Estimates, from a fitted model

For each compound: ML-estimated static dielectric constant ε_s; ML-estimated band gap [eV]; ML-estimated atomic volume [Å³/atom]; ML-estimated compression modulus [GPa]; ML-estimated modulus of elasticity [GPa]
NaH0.92F0.08 7.4 5.7 14.01 23 42
K4Ca3O5 11.0 4.6 18.32 55 71
TiS4Pb 48.7 1.1 22.3 38 46
Yb2Y2Ga2O9 13.4 4.1 13.05 150 190
AuI3 (space group No. 148) 8.3 0.9 37.7 13 18
MnO6PdY2 16.6 1.3 11.49 170 190
YCrS3 (space group No. 62) 18.7 1.1 18.64 90 120
Fe0.04Al0.96P3H2O10 (space group P21/c) 5.1 4.3 11.19 44 90
K3O3Zn 8.1 3.2 18.51 44 42
SmSrAsO 20.6 1.7 22.5 74 100
AlSe 8.4 2.3 24.3 30 45
Al0.99Mn0.01HO2 (space group No. 62) 8.5 6.2 7.39 140 280
Tb2YbAlO6 17.3 3.8 12.17 170 220
ZnHfSe3 22.6 1.4 24.0 43 57
TbSmInBO6 15.2 4.4 12.54 150 160
Y2SiSeO4 13.1 3.3 14.25 120 150
ScN0.8526B0.0174O0.1 29.5 1.5 11.50 200 350
Sr0.88Y0.08Ti0.95Ba0.05O3 334 3.3 12.06 160 250
BrCl 4.03 2.5 30.6 7.5 12
Na0.48Ag1.52MoO4 9.1 3.2 13.93 65 44
Ca2MgWS6 14.0 1.8 21.7 55 68
SrH3SbO5 10.1 4.3 10.93 62 79
Ni3WO6 (space group No. 146) 13.2 2.8 10.24 180 200
SmC2BrO3 7.0 4.0 18.02 36 44